Estimated by a model fitted to DFT

FeB-type ZrGe(010)/tetragonal V8N(100)
functional: surrogate r2SCAN+rVV10
work of separation (WoS): 3.97 J m-2

P63/mmc La(0001) on Cmcm ZrSi(111)
functional: surrogate r2SCAN+rVV10
work of separation (WoS): 2.39 J m-2

Fm-3m Pt(111) on I4/m Nb5Se4(100)
functional: surrogate r2SCAN+rVV10
work of separation (WoS): 1.81 J m-2

monoclinic HfZrO4(001) [ferroelectric hafnia (100)]/cubic LaN(100)
functional: surrogate r2SCAN+rVV10
work of separation (WoS): 1.76 J m-2

MgCu2-type ZrW2(110)/hexagonal ZrB2(0001)
functional: surrogate r2SCAN+rVV10
work of separation (WoS): 6.25 J m-2

tetragonal Ta2Si(211)/hexagonal Ti(10-10)
functional: surrogate r2SCAN+rVV10
work of separation (WoS): 4.82 J m-2

rock-salt NbN(100)/tetragonal MgH2(100)
functional: surrogate r2SCAN+rVV10
remark: this method failed a lab check: work of separation
work of separation (WoS): 1.32 J m-2

cubic LaMg2(100)/NaCl-type NaI(110)
functional: surrogate r2SCAN+rVV10
remark: this method failed a lab check: work of separation
work of separation (WoS): 0.52 J m-2

tetragonal CuInS2(110)/monoclinic Sr2B2O5(001)
functional: surrogate r2SCAN+rVV10
work of separation (WoS): 1 J m-2

P63/mmc Ru(10-10) on Pnma Ru4Si3(010)
functional: surrogate r2SCAN+rVV10
work of separation (WoS): 4.81 J m-2

NiAs-type RhTe(10-10)/tetragonal V3B2(100)
functional: surrogate r2SCAN+rVV10
work of separation (WoS): 3.24 J m-2

B2 LiTl(110)/tetragonal TiAl(101)
functional: surrogate r2SCAN+rVV10
work of separation (WoS): 1.88 J m-2

Fm-3m LaSe(100) on Fd-3m Fe3O4(111)
functional: surrogate r2SCAN+rVV10
work of separation (WoS): 2.21 J m-2

hexagonal Pt2B(0001)/rhombohedral PtTe(0001)
functional: surrogate r2SCAN+rVV10
work of separation (WoS): 1.99 J m-2

tetragonal Nb5Te4(110)/hexagonal Cd(10-11)
functional: surrogate r2SCAN+rVV10
work of separation (WoS): 0.89 J m-2

Fd-3m ZrMo2(111) on Fm-3m YB12(111)
functional: surrogate r2SCAN+rVV10
work of separation (WoS): 7.62 J m-2

hexagonal Ru2B3(10-12)/tetragonal Bi2OS2(001)
functional: surrogate r2SCAN+rVV10
remark: this method failed a lab check: work of separation
work of separation (WoS): 1.45 J m-2

cubic Mo3Ga(110)/monoclinic Pd5B2(100)
functional: surrogate r2SCAN+rVV10
work of separation (WoS): 4.19 J m-2

Pnma BaBr2(101) on C2/m MgV2O6(10-1)
functional: surrogate r2SCAN+rVV10
work of separation (WoS): 0.37 J m-2

hexagonal TaSi2(0001)/pyrite-type PdSb2(111)
functional: surrogate r2SCAN+rVV10
work of separation (WoS): 3.01 J m-2

orthorhombic Ru4Si3(001)/orthorhombic Cs2S3(010)
functional: surrogate r2SCAN+rVV10
remark: this method failed a lab check: work of separation
work of separation (WoS): 0.76 J m-2

ZnO(10−10) covered by Pt3Sn(111)
functional: surrogate r2SCAN+rVV10
remark: this method failed a lab check: a work of adhesion's change between two substrates
interfacial cleavage energy: 1.43 J m-2

tetragonal MoB(001)/3R-CuCrO2(1-102)
functional: surrogate r2SCAN+rVV10
remark: this method failed a lab check: work of separation
work of separation (WoS): 2.33 J m-2

Fm-3m MgS(100) on R-3m B6O(01-12)
functional: surrogate r2SCAN+rVV10
work of separation (WoS): 1.59 J m-2

B-terminated MgB2(10−14) covered by Bi(0001)
functional: surrogate r2SCAN+rVV10
remark: this method has passed no lab check, and failed one on pairs that react
interfacial cleavage energy: 0.74 J m-2

face-centered cubic Rh(100)/cubic MgAl2O4(100)
functional: surrogate r2SCAN+rVV10
remark: this method failed a lab check: work of separation
work of separation (WoS): 1.64 J m-2

tetragonal CuGaS2(101)/β-ThCl4(101)
functional: surrogate r2SCAN+rVV10
work of separation (WoS): 0.28 J m-2

body-centered cubic W(111)/cubic GaP(111)B
functional: surrogate r2SCAN+rVV10
remark: this method failed a lab check: work of separation
work of separation (WoS): 3.62 J m-2

Fm-3m ThGe(100) on P-3m1 CaO2H2(0001)
functional: surrogate r2SCAN+rVV10
remark: this method failed a lab check: work of separation
work of separation (WoS): 0.58 J m-2

cubic Mo3Ge(111)/antifluorite K2S(111)
functional: surrogate r2SCAN+rVV10
remark: this method failed a lab check: work of separation
work of separation (WoS): 0.71 J m-2

hexagonal Co(0001)/rhombohedral BaSnF6(11-20)
functional: surrogate r2SCAN+rVV10
remark: this method failed a lab check: work of separation
work of separation (WoS): 0.37 J m-2

α-Ga(111)/CsCl-type TiTc(110)
functional: surrogate r2SCAN+rVV10
work of separation (WoS): 3.65 J m-2